Estimated by a model fitted to DFT

1. Y (0001)/VN (001): estimated r2SCAN+rVV10 (remark: this method has passed no lab check, and failed one on pairs that react) W_sep 2.4 J/m²
2. Pbam Ca2SnO4(010) on F-43m GaP(110): estimated r2SCAN+rVV10 W_sep 0.92 J/m²
3. MgBe2N2 (0001) [P-3m1]/SnS (100) [Pnma]: estimated r2SCAN+rVV10 W_sep 0.36 J/m²
4. Ca (111)/YTaO4 (−111): estimated r2SCAN+rVV10 (remark: this method failed a lab check: a work of adhesion's change between two substrates) W_sep 1.11 J/m²
5. Hf5Si3 (10-10) [P63/mcm]/Ir (110) [Fm-3m]: estimated r2SCAN+rVV10 W_sep 6.16 J/m²
6. NdPO4 (001) [P21/c]/HfS2 (0001) [P-3m1]: estimated r2SCAN+rVV10 W_sep 0.31 J/m²
7. P4/mmm FePd(001) on Fm-3m NaCl(100): estimated r2SCAN+rVV10 (remark: this method failed a lab check: work of separation) W_sep 0.89 J/m²
8. WC (10-10) [P-6m2]/RbHoSe2 (10-11) [R-3m]: estimated r2SCAN+rVV10 (remark: this method failed a lab check: work of separation) W_sep 0.53 J/m²